Output of a DFT surrogate:

We ran ML-r²SCAN+rVV10 on C9H6P6 in P-1, #2 and found that its electron effective mass for density of states calculations is 2.8 m0.
When Li6AsS5I in P1 is calculated with ML-r²SCAN, the electron effective mass for density of states calculations is 0.62 m0.
When Ag3AsF6 in R3, #146 is calculated with ML-r²SCAN, the electron effective mass for density of states calculations is 1.62 m0.
When sodium palladium fluoride (Na6PdF8) in P-31m, #162 is calculated with ML-r²SCAN, the electron effective mass for density of states calculations is 21.1 m0.
We ran ML-r²SCAN on Al3SnGeH3O10 in P63mc, #186 and found that its electron effective mass for density of states calculations is 0.42 m0.
We ran ML-r²SCAN on francium beryllium arsenide (FrBe4As3) in P4/mmm, #123 and found that its electron effective mass for density of states calculations is 0.50 m0.
When HgF2 in P63mc is calculated with ML-r²SCAN+rVV10, the electron effective mass for density of states calculations is 0.29 m0.
When Cs2Ca(SO4)2 in R-3m, #166 is calculated with ML-r²SCAN, the electron effective mass for density of states calculations is 0.54 m0.
We ran ML-r²SCAN+rVV10 on O16H14N4 in P-1, #2 and found that its electron effective mass for density of states calculations is 11.9 m0.
When sodium thallium uranium oxide (NaTlUO4) in I4mm, #107 is calculated with ML-r²SCAN, the electron effective mass for density of states calculations is 33 m0.
When Tl2NbO2Cl4 in P-1 is calculated with ML-r²SCAN+rVV10, the electron effective mass for density of states calculations is 4.6 m0.
We ran ML-r²SCAN+rVV10 on C10H16N2S4 in P-1, #2 and found that its electron effective mass for density of states calculations is 4.9 m0.
We ran ML-r²SCAN on barium zinc fluoride (BaZn2F12) in P-43m, #215 and found that its electron effective mass for density of states calculations is 9.8 m0.
We ran ML-r²SCAN+rVV10 on In3PoBr7 in P3m1 and found that its electron effective mass for density of states calculations is 0.51 m0.
When calcium titanium oxide (Ca4Ti3O10) in Fmm2, #42 is calculated with ML-r²SCAN, the electron effective mass for density of states calculations is 1.79 m0.
We ran ML-r²SCAN+U+rVV10 on C8H14FeO12 in P-1, #2 and found that its electron effective mass for density of states calculations is 4.1 m0.
We ran ML-r²SCAN on Cs6BaMo2H2Cl16 in C2, #5 and found that its electron effective mass for density of states calculations is 5.1 m0.
We ran ML-r²SCAN+rVV10 on cesium silver aluminum chloride (CsAgAl2Cl8) in P-3, #147 and found that its electron effective mass for density of states calculations is 0.44 m0.
We ran ML-r²SCAN+rVV10 on C14H20N2NbO2P in Cc and found that its electron effective mass for density of states calculations is 10.2 m0.
When C16H6S6 in C2/c, #15 is calculated with ML-r²SCAN+rVV10, the electron effective mass for density of states calculations is 5.3 m0.
We ran ML-r²SCAN on CuP3O8 in P-1, #2 and found that its electron effective mass for density of states calculations is 1.00 m0.
When Ti6H4N2O7 in P21, #4 is calculated with ML-r²SCAN+rVV10, the electron effective mass for density of states calculations is 5.3 m0.
When SnCl2·2H2O in P21/c, #14 is calculated with ML-r²SCAN+rVV10, the electron effective mass for density of states calculations is 1.61 m0.
When silver bismuth selenide (AgBiSe2) in Pnma, #62 is calculated with ML-r²SCAN+rVV10, the electron effective mass for density of states calculations is 0.69 m0.